orthorhombic calcium bismuth tantalate (CaBi$_2$Ta$_2$O$_9$) in Aea2, (010) surface, from the bulk band edges; ML-r²SCAN; ionization potential 6.94 eV
tetragonal indium (In) in I4/mmm, dilute Ru impurity; ML-r²SCAN; impurity solution energy relative to its pure element 1.27 eV
tetragonal BaHCl(001)/cubic VN(100); ML-r²SCAN+rVV10 (remark: this method failed a lab check); work of separation 0.51 J m-2
45.9SiO$_2$–17.6La$_2$O$_3$–23.5MgO–12.9HfO$_2$ glass (mol%); ML-r²SCAN with HSE06's shift (remark: a learned potential made the glass; this method failed a lab check); predicted Tauc band gap 6.18 eV
film of rhombohedral InF$_3$(0001) on monoclinic ZrMo$_2$O$_8$(20$\bar{1}$), fit 2; ML-r²SCAN+rVV10 with HSE06 band edges; valence band offset ΔE$_v$ (positive if lower in ZrMo$_2$O$_8$) -2.11 eV
crystalline Ta$_3$ZrC$_4$ gate electrode on a-Al$_2$O$_3$, interfacial oxygen 4.5 nm⁻²; ML-r²SCAN (remark: a learned potential made the glass; this method failed a lab check); effective work function of the metal on the dielectric 4.00 eV
La7Rh5 in C2/m, (13-5) surface; an ML model of the study of adsorption in HSE06 (starting from r²SCAN's structures); HSE06 ΔE$_{ads}$(N) -1.30 eV
monoclinic Pd$_3$FeAs$_2$ in C2/m; ML-r²SCAN; free-carrier plasma frequency 2.45 eV
hexagonal Ta$_2$AlC(0001)/rhombohedral GeSb$_2$Te$_4$(0001) contact; ML-r²SCAN+rVV10 with HSE06 band edges (remark: this method failed a lab check); n-type barrier height -0.11 eV
tetragonal MoCrInO$_6$ in P4$_2$nm, temp. 300 K; ML-r²SCAN+U; monoisotopic lattice thermal conductivity 9.7 W/(m K)
rhombohedral NdLiS$_2$ in R$\bar{3}$m; ML-r²SCAN+rVV10; shear modulus 27.2 GPa
CaCu3Zn2 in Cmcm, (010) surface; ML-r²SCAN; γ$_{surf}$ 1.12 J m-2
trigonal Ac$_2$O$_2$CN$_2$(10$\bar{1}$3) slab in P$\bar{3}$m1; ML-r²SCAN; ionization potential 4.69 eV
bcc zinc, dilute Bi impurity; ML-r²SCAN; impurity solution energy relative to its pure element 1.48 eV
triclinic TaAs$_6$Se$_4$ in P1; ML-HSE; predicted bandgap 0.70 eV
monoclinic Ca$_2$TiF$_9$ in C2/c; ML-r²SCAN+U; predicted bandgap 1.60 eV
Ge$_{29}$Se$_{64}$Te$_7$ glass; ML-r²SCAN with HSE06's shift (remark: a learned potential made the glass; this method failed a lab check); predicted Tauc band gap 1.52 eV
F-43m ZnS(100) on Pnma SrZrO3(001); ML-r²SCAN+rVV10 (remark: this method failed a lab check); work of separation 1.23 J m-2
amorphous Si56Ti35Al9 oxide; an ML model of a learned potential; mass density ρ$_m$ 2.70 g cm⁻³
tetragonal Cu$_2$SnS$_4$ in I4$_1$/a; ML-r²SCAN; bulk modulus K 63 GPa
film of orthorhombic CaNb$_2$O$_6$(100) on tetragonal GeO$_2$(110); ML-r²SCAN+rVV10 with HSE06 band edges; valence band offset ΔE$_v$ (positive if lower in GeO$_2$) 2.74 eV
tetragonal Nb$_4$Ti$_7$ScN$_{14}$(001) slab in I$\bar{4}$2m; an ML model of the study of adsorption in HSE06 (starting from r²SCAN's structures); HSE06 ΔE$_{ads}$(Cl) -1.33 eV
monoclinic Co$_3$ScSi$_2$ in C2/m; ML-r²SCAN; E$_{form}$ -0.55 eV per atom
Ba6PtMo2O12Cl2 in P-3m1, (10-10) surface, from the bulk band edges; ML-r²SCAN; ionization potential 3.61 eV